Rough figures, taken from calculations and perturbed at random

- 4H-SiC (P63mc), C_Si-S_C pair: approximate HSE06 (remark: C_Si–S_C can rearrange into a lower defect) defect-pair binding energy for C_Si(0) + S_C(+1) → C_Si–S_C(+1) 1.34 eV
- Hf0.5Zr0.5O2 in hafnia's polar orthorhombic form, with Hf and Zr in alternate (001) planes, Ta_Hf substitutional defect as a nearest neighbour of interstitial O: approximate HSE06 reaction energy gain for Ta_Hf(+1) + O_i(0) → Ta_Hf–O_i(+1) 0.29 eV